Estimates, from a fitted model

For each compound: ML-estimated band gap [eV]; ML-estimated formation enthalpy [eV/at.]
In0.46Al0.54P 2.32 -0.54
LiTa6PbCl18 1.30 -1.5
MnO0.9F0.1 4.19 -2.1
Hg3B1.85La0.15O6 3.00 -1.5
V1.2Ni5P0.8O10 2.48 -1.8
CaHf0.8Ti0.2O3 4.23 -3.6
ScBr3 3.95 -2.0
TlAuI3 1.09 -0.34
LaCa0.04Zn0.96TeO (P4/nmm) 2.09 -2.2
CeIn1.2Nd1.8Se6 1.05 -1.7
Li2AgAs 0.90 -0.54
Na2In0.2Ga1.8SnS6 2.71 -1.0
Ca3Os1.91Ru0.09O7 0.20 -2.3
Ca7Ti4Mn4Pd3O26 1.35 -2.6
YAsS4 2.43 -1.0
EuLaCuSe2.95Te0.05 1.70 -1.8
BeRuClO2 1.81 -1.7
Sr2ZnO2Br2 3.55 -2.5
Sr3CaSe4 3.72 -2.3
ZnSe0.38S0.62 3.10 -1.0
Rb2ZrI2Cl4 2.87 -2.0
Hf3As2S9 1.82 -1.2
BaCs2SnSe4 2.58 -1.4
Ge0.25TeMg0.75 1.53 -0.79
Rb2HgSe2 2.63 -1.0
CeBiP2O8 (I41/amd) 3.21 -2.7
Ag3NbS3.89Se0.11 2.36 -0.52
Ge2Sb2Te2Se0.9S2.1 0.86 -0.26
EuAl0.1Ga1.9Se4 2.21 -1.3
Eu2Zn4AlAs5 1.00 -0.77
Sn0.1Pb0.9S 0.51 -0.50
Mn2CoO4 1.81 -1.8